Surrogate-model predictions

monoclinic hafnium(IV) oxide [P2₁/c], Fe–vacancy pair moving on the Hf sublattice, monoclinic, q = -4; ML-predicted r²SCAN; migration barrier: 2.66 eV
gallium mononitride, Si–Na complex (SiGa–NaGa); ML-predicted HSE06; binding energy (positive if they attract) (between neutral defects): 3.44 eV
elemental silicon, C–Pd complex (Cᵢ–Pd_Si); ML-predicted HSE06; binding energy (positive if they attract) (between neutral defects): 1.6 eV
4H-carborundum, Ti–Bi complex (TiSi–BiC); ML-predicted HSE06; binding energy (positive if they attract) (Bi_C(-1) + Ti_Si(0) → Bi_C–Ti_Si(-1)): 0.95 eV
alpha-Al2O3 [R-3c], Hf on Al's site next to Sn on Al's site; ML-predicted HSE06; binding energy (positive if they attract) (Hf_Al(+1) + Sn_Al(+1) → Hf_Al–Sn_Al(+2)): -0.41 eV